Properties predicted by machine learning for materials that may not exist (not simulated directly)

With ML-r2SCAN meta-GGA, we obtain for Na₂NpHfN₄ (P2/m, monoclinic) a density-of-states mass m_d* for holes of 4.0 m_0. With ML-r2SCAN+rVV10, we obtain for NbAs₄S₁₀Cl₅ (P1̄, triclinic) a density-of-states mass m_d* for holes of 5.5 m_0. Calculations on Tb2Gd3Al3O12 (Cmc21) with ML-r2SCAN meta-GGA yield a density-of-states mass m_d* for holes of 4.3 m_0. With ML-r2SCAN+rVV10, we obtain for FrNpF₅ (Pbam, orthorhombic) a density-of-states mass m_d* for holes of 27.7 m_0. Calculations on C₁₄H₁₂BrPO₄ (C2, monoclinic) with ML-r2SCAN+rVV10 yield a density-of-states mass m_d* for holes of 9.6 m_0. With ML-r2SCAN+rVV10, we obtain for Cs2SrS2 (Ibam) a density-of-states mass m_d* for holes of 3.09 m_0. With ML-r2SCAN meta-GGA, we obtain for MgGa₂SnO₆ (R3, rhombohedral) a density-of-states mass m_d* for holes of 13.7 m_0. With ML-r2SCAN+U+rVV10, we obtain for CsTlCuCl4 (P21/m) a density-of-states mass m_d* for holes of 4.1 m_0. Calculations on CeH6Pd2Rh2Cl11 (C2/m) with ML-r2SCAN+rVV10 yield a density-of-states mass m_d* for holes of 11.9 m_0. Calculations on Sc₂CBr₂ (P3̄m1, trigonal) with ML-r2SCAN+rVV10 yield a density-of-states mass m_d* for holes of 2.65 m_0. With ML-r2SCAN meta-GGA, we obtain for K2MgSi3O8 (P1) a density-of-states mass m_d* for holes of 15.0 m_0. With ML-r2SCAN+U, we obtain for NaLiCe₂Ga₂Br₁₂ (P4₂/mmc, tetragonal) a density-of-states mass m_d* for holes of 18.5 m_0.